Learned estimates of DFT results for real and hypothetical materials (not simulated directly)

When tetragonal As₄CaFeMnNb (118) [#139] is calculated with ML-r²SCAN, the WF is 4.3 eV.